Values estimated by a neural network for materials that may not exist (not simulated directly):

Q: What does ML-r²SCAN+rVV10 give for AgMg(110) on NbN(001) (rock salt structure) (remark: this method failed a lab check)?
A: The work of separation is 1.51 J/m^2.